Estimated by a model fitted to DFT

Compound  Case  Functional  E_bind for (C_Si–Co_i) (q = 0) formed from C_Si (q = 0) + Co_i (q = 0) (isolated defects minus complex) [eV]
4H-silicon carbide  Co_i-C_Si associate  ML-HSE06  1.37